| crystal | symmetry | system | theory | remark | result |
|---|---|---|---|---|---|
| CdAlSbTe | P6̄c2, No. 188 | - | ML-HSE06 | - | predicted E_g 1.66 eV |
| Mg₃In₅Sb₃Au₄ | Fm3̄m, No. 225 | - | ML-r2SCAN+rVV10 | - | Drude plasma frequency 3.93 eV |
| GdGaO3 | Pnma | - | ML-HSE06 | - | high-frequency dielectric constant 4.16 |
| glassy GeAsSb (atomic ratio Ge:As:Sb = 29:58:13) | - | - | ML-r2SCAN+D3 | a learned potential made the glass | form. energy -0.01 eV/atom |
| glassy Si₃₁.₆La₆.₉O₃₆.₈N₂₄.₆ | - | - | an ML model of a learned potential | - | mass density ρ_m 3.48 g/cm^3 |
| FrSbF₆ | R3̄, No. 148 | (112̄0) facet | ML-r2SCAN+rVV10 | - | surface energy 0.18 J/m^2 |
| glassy Hf₁₈.₂Nb₈.₃Si₅.₄O₆₈.₁ | - | - | ML-r2SCAN with HSE06's shift | a learned potential made the glass; this method failed a lab check | predicted Tauc band gap 4.45 eV |
| NiSb₂S | P1̄, No. 2 | (001) facet | ML-r2SCAN | - | electron work function 4.59 eV |
| amorphous LuPrO3 on monolayer WSe2 | - | - | ML-r2SCAN with hybrid band edges | a learned potential made the glass; this method failed a lab check; 4f levels left out | conduction band offset (LuPrO₃ relative to WSe₂) 2.86 eV |
| Be5Au on InAlAs2(110) | - | - | ML-r2SCAN with HSE06 band edges | this method failed a lab check | electron Schottky barrier 0.45 eV |
| BaSnO₃(110) (Pm3̄m)/GaAs(111)A (F4̄3m) interface, lattice match 3 | - | - | ML-r2SCAN+rVV10 with HSE06 band edges | - | valence-band edge of BaSnO₃ above that of GaAs -2.92 eV |
| SrMgB₂H₄ | Pmc2₁, No. 26 | - | ML-HSE06 | - | predicted E_g 2.15 eV |
| Ti₂SN₂ | Ibca, No. 73 | (111) facet | ML-r2SCAN | - | IP 5.87 eV |
| In0.625Ga0.375P/Al0.3125Ga0.6875As0.5Sb0.5 on InP(001) | - | - | ML-HSE06 with spin–orbit coupling | this method failed a lab check | conduction-band edge of Al₀.₃₁₂₅Ga₀.₆₈₇₅As₀.₅Sb₀.₅ above that of In₀.₆₂₅Ga₀.₃₇₅P 0.37 eV |
| SrLaAl₂O₄ | Cmmm, No. 65 | - | ML-HSE06 | - | predicted E_g 0.00 eV |
| YAcNpO₆ | P4mm, No. 99 | - | ML-r2SCAN | without LO-TO splitting | highest Γ-point phonon frequency 675 cm^-1 |